ML estimates for materials that may not exist.

With ML-r2SCAN with HSE06 band edges, we obtain for the ScH2–AlAs(110) interface (remark: this method failed a lab check) a φBn of 0.6 eV.
Calculations on amorphous 71PbO-29HfO2 (mol%) with ML-r2SCAN+rVV10 (remark: a learned potential made the glass) yield a gravimetric density of 8.5 g/cm^3.